A fitted model's guesses for possibly hypothetical materials (not first-principles results)

Compound  Symmetry  Method  ε2^inter(5 eV)
Al2RhLi  Cmcm, No. 63  ML-r2SCAN  6.71
ZnPd3Sr4  Pmm2, No. 25  ML-r2SCAN  2.81
Bi2Pd3La2  I2_13, No. 199  ML-r2SCAN  8.6
Rh3Ca2As4  P4mm, No. 99  ML-r2SCAN  7.12